Hf5IrAl3 (space group P63/mcm), (0001) surface by ML-r2SCAN → WF 3.54 eV
Tl(0001) on WB(110) (α-MoB structure) by ML-r2SCAN+rVV10 (remark: this method failed a lab check) → work of interfacial separation per unit area 1.42 J/m^2